Estimates, from a fitted model

Each compound, then its ML-estimated total thermal conductivity [W/(m K)]
CsSrAs | 0.80
Ga0.148Se0.852O1.926 | 1.79
ScGaO3 [R-3c, rhombohedral] | 8.3
Pt3Si2Y6 | 2.20
NaLaHf2O6 [Pm-3m, cubic] | 3.17
K2MgAg2Te3 | 0.54
CdSbS | 1.54
Sn0.02Pd0.98F2 [Pa-3, cubic] | 5.3
CsLi0.85Na0.15S | 0.84
SbMo3O4 | 12.1
BaAsEuSe4 | 0.73
KYO2 | 6.6